Estimates, from a fitted model

# ML-estimated Young's modulus [GPa]
VTaNbTiC5N: 504
GePd5: 138
gadolinium tin germanide GdSn$_{0.7}$Ge$_{1.3}$: 96
V$_{2}$CS (P6$_{3}$/mmc): 271
NbBr: 47.1
Ti$_{3}$Zr$_{2}$C$_{2.85}$K$_{0.15}$N$_{2}$ (Fm$\bar{3}$m): 422
vanadium cadmium nitride V$_{3}$Cd$_{2}$N: 201
gallium boride Ga$_{3}$B$_{28}$: 365